Compound & Space group & System & Functional & Remark & Result \\
\hline
Pr$_{4}$Sr$_{3}$O$_{9}$ & #164 & - & ML-r2SCAN+U & - & elastic shear modulus 44.3 GPa \\
Ba6Sb2Te3 & R-3c & (01-12) surface, from the bulk band edges & ML-HSE & - & ionization energy 3.59 eV \\
ZnMgS$_{2}$ & #156 & Mg$_{i}$, under the most favorable growth conditions for the defect & ML-r2SCAN with HSE06 band edges & further charges may be stable & defect formation enthalpy with the Fermi energy at midgap 1.48 eV \\
Al$_{5}$Gd$_{3}$O$_{12}$ & #230 & Al_Gd + Gd_Al antisite pair, charge: 0 & ML-r²SCAN & - & formation energy of a close antisite pair 3.65 eV \\
(110) Cu$_{4}$YAs$_{2}$ surface & #136 & - & ML-RPBE & - & RPBE-calculated nitrogen adsorption energy ΔE_N* 0.57 eV \\
hexagonal NbSe$_{2}$ (0001)/cubic ZrMo$_{2}$ (111) junction, lattice match 3 & - & - & ML-r2SCAN+rVV10 & this method failed a lab check & W$_{sep}$ 2.83 J/m^2 \\
monolayer WSSe (S side down) on NiSi2(110) & - & - & ML-r2SCAN+rVV10 with HSE06 band edges & this method failed a lab check & n-type Schottky barrier height 0.87 eV \\
(02-21) Sn$_{5}$ZnSr surface & #160 & - & ML-r²SCAN & - & work function 3.89 eV \\
CaY7Ag8Sb2Au8 & C2/m & - & ML-r²SCAN & - & predicted energy band gap 0.00 eV \\
Sn$_{2}$Nd$_{12}$Ba$_{3}$O$_{31}$ & #12 & barium diffusing interstitially, ion charge: 2, path: the easiest & ML-HSE06 on a learned potential's paths & - & migration energy ΔE$_{m}$ 1.11 eV \\
amorphous Hf$_{0.52}$Al$_{0.31}$La$_{0.17}$O$_{1.76}$ & - & - & ML-r2SCAN+rVV10 & a learned potential made the glass & per-atom formation energy -3.61 eV/atom \\
(112) In$_{2}$ZnCu$_{5}$ surface & #123 & - & ML-r²SCAN & - & surface energy 1.02 J/m^2 \\